Surrogate-model predictions

Nb6Pd16Ge7 (niobium palladium germanide) [I4/mmm, No. 139] was studied in ML-r²SCAN, where its mean imaginary part of the interband dielectric function from 800 to 2500 nm equals 49.
NbCoNiCu [C2/m] was studied in ML-r²SCAN, where its mean imaginary part of the interband dielectric function from 800 to 2500 nm equals 37.